Estimates, from a fitted model

# ML-estimated band gap [eV]; ML-estimated bulk modulus [gigapascals]; ML-estimated Debye temperature θ_D [K]; ML-estimated heat of formation [eV/atom]
GeS0.41Se0.59 (#62), 1.33 38.4 238 -0.32
LiCaO2, 4.30 85 587 -2.48
Li0.75Na0.25CdAs, 0.61 48.7 273 -0.52
BaMnSO, 2.33 58 260 -2.17
K2BaP2O7, 6.97 42.4 336 -2.85
CsLa2Ag3Se5, 1.90 39.7 186 -1.33
SrGa0.95Ho0.05SeO, 2.72 58 255 -2.13
CaGe0.58Si0.42O3 (#2), 5.65 98 506 -2.99